ML estimates.

Calculations on tetragonal SrMgSbF (P4/nmm, #129) with ML-r²SCAN (remark: without LO-TO splitting) yield a highest phonon wavenumber at q = 0 (without LO–TO splitting) of 302 1/cm.
Calculations on triclinic C26H24N6O8 (P-1, #2) with ML-r²SCAN (remark: without LO-TO splitting) yield a highest phonon wavenumber at q = 0 (without LO–TO splitting) of 3313 1/cm.
With ML-r²SCAN, we obtain for cubic Laves phase ScCo2 (remark: without LO-TO splitting) a highest phonon wavenumber at q = 0 (without LO–TO splitting) of 311 1/cm.
With ML-r²SCAN, we obtain for monoclinic Ac2NpSnCO10 (C2/c, #15) (remark: without LO-TO splitting) a highest phonon wavenumber at q = 0 (without LO–TO splitting) of 1161 1/cm.
With ML-r²SCAN, we obtain for hexagonal Rb3EuSi2O7 (P6_3/mmc, #194) (remark: without LO-TO splitting) a highest phonon wavenumber at q = 0 (without LO–TO splitting) of 1048 1/cm.
With ML-r2SCAN+U, we obtain for tetragonal Ca3CrSbO7 (I4mm, #107) (remark: without LO-TO splitting) a highest phonon wavenumber at q = 0 (without LO–TO splitting) of 796 1/cm.
With ML-r2SCAN+U, we obtain for Mn2SnO4 (Imma) (remark: without LO-TO splitting) a highest phonon wavenumber at q = 0 (without LO–TO splitting) of 622 1/cm.
Calculations on tetragonal SrO2 (I4/mmm, #139) with ML-r2SCANh (remark: without LO-TO splitting) yield a highest phonon wavenumber at q = 0 (without LO–TO splitting) of 949 1/cm.
With ML-r2SCAN+U, we obtain for InGa2Co3Cu3O12 (P1) (remark: without LO-TO splitting) a highest phonon wavenumber at q = 0 (without LO–TO splitting) of 674 1/cm.
With ML-r²SCAN, we obtain for hexagonal Mo3BN5 (P6_3/mmc, #194) (remark: without LO-TO splitting) a highest phonon wavenumber at q = 0 (without LO–TO splitting) of 1153 1/cm.
Calculations on monoclinic Mn4Co8MoRu3 (C2/c, #15) with ML-r²SCAN (remark: without LO-TO splitting) yield a highest phonon wavenumber at q = 0 (without LO–TO splitting) of 291 1/cm.
With ML-r²SCAN, we obtain for orthorhombic BaHgZnS3 (Cmcm, #63) (remark: without LO-TO splitting) a highest phonon wavenumber at q = 0 (without LO–TO splitting) of 325 1/cm.
With ML-r2SCANh, we obtain for Bi2Ti3O9 (P63/m) (remark: without LO-TO splitting) a highest phonon wavenumber at q = 0 (without LO–TO splitting) of 913 1/cm.
With ML-r²SCAN, we obtain for orthorhombic Y2ZnGa2O7 (Pnnm, #58) (remark: without LO-TO splitting) a highest phonon wavenumber at q = 0 (without LO–TO splitting) of 747 1/cm.
With ML-r²SCAN, we obtain for orthorhombic Ba2ZnF6 (Cmce, #64) (remark: without LO-TO splitting) a highest phonon wavenumber at q = 0 (without LO–TO splitting) of 497 1/cm.
With ML-r²SCAN, we obtain for monoclinic CoCu2Ni12Rh (C2/m, #12) (remark: without LO-TO splitting) a highest phonon wavenumber at q = 0 (without LO–TO splitting) of 306 1/cm.